Estimated by a model fitted to DFT

With ML-predicted r2SCAN+rVV10, we obtain for LaCuO3 (10-14) [R-3c] on a SiTe2 (01-11) [P-3m1] substrate a work of separation of 1.44 J/m².